Formula  Space group  Case  Theory  γ$_{surf}$ [J/m2]
Lu4Ga6Fe7Co14  I4/m  (301) surface  ML-r²SCAN  2.04